These calculated values have been blurred a little, so none is exact.

System: Ti on In's site next to interstitial O in bixbyite In2O3 (Ia-3); functional: approximate HSE06 hybrid DFT; metastable transition level below conduction band (0/-1): about 1.7 eV.
Checked the approximate HSE06 hybrid DFT metastable transition level below conduction band (+4/+3) for a complex of a B dopant on an Al site and a C dopant on a N site in aluminium nitride (AlN) (remark: B_Al–C_N(+3) has rearranged away from the named sites) and got 5.21 eV.
According to approximate HSE06 hybrid DFT, the metastable transition level below conduction band (+2/+1) for F on O's site next to interstitial H in HfZrO4 (Pc, an ordered alloy) equals 0.45 eV.
In approximate HSE06 hybrid DFT, the metastable transition level below conduction band (0/-1) associated with Ba on Hf's site next to Sr on Hf's site in monoclinic HfO2 (P21/c) (remark: the host may rearrange around Ba_Hf–Sr_Hf(0)) is about 4.02 eV.
With exchange and correlation described by approximate HSE06 hybrid DFT, the metastable transition level below conduction band (-1/-2) for Al on Hf's site next to La on Hf's site in monoclinic HfO2 (P21/c) is 4.00 eV.
The metastable transition level below conduction band (+1/0) that approximate HSE06 hybrid DFT assigns to a complex of an Y dopant on a Ge site and a vacancy on the O sublattice in alpha-quartz germanium oxide (P3₁21) is about 1.27 eV.
For a complex of an Al dopant on a Ga site and a C dopant on an O site in beta-gallia (C2/m) (remark: Al_Ga–C_O(+2) has rearranged away from the named sites; the host may rearrange around Al_Ga–C_O(+2)), the metastable transition level below conduction band (+2/+1) expected from approximate HSE06 hybrid DFT is 1.12 eV.
System: a complex of a N interstitial and a N interstitial in monoclinic hafnium dioxide (remark: N_i–N_i(+6) may not be converged); functional: approximate HSE06 hybrid DFT; metastable transition level below conduction band (+6/+5): about 5.3 eV.
This section concerns a complex of a C dopant on an O site and a H interstitial in cubic indium sesquioxide (remark: the host may rearrange around C_O–H_i(+5); C_O–H_i(+5) may not be converged), whose metastable transition level below conduction band (+6/+5) in approximate HSE06 hybrid DFT is about 1.8 eV.
For a complex of a C dopant on an O site and a Ti dopant on a Hf site in m-hafnium dioxide, the approximate HSE06 hybrid DFT metastable transition level below conduction band (+4/+3) is about 3.45 eV.
What does approximate HSE06 hybrid DFT give for the metastable transition level below conduction band (+1/0) of a complex of a H interstitial and an O interstitial in monoclinic zirconium oxide? about 2.53 eV.
This section concerns a vacancy on the Se sublattice in zinc monoselenide (ZnSe), whose metastable transition level below conduction band (+2/+1) in approximate HSE06 hybrid DFT is 0.52 eV.
Evaluating the metastable transition level below conduction band (0/-1) for a complex of a Zn dopant on a Ga site and a vacancy on the O sublattice in β-gallia (C2/m) with approximate HSE06 hybrid DFT gives about 1.93 eV.
